ZrNi2Ga/diamond(111) Schottky junction by ML-r2SCAN with HSE06 band edges (remark: this method failed a lab check) → Schottky barrier to the conduction band 4.11 eV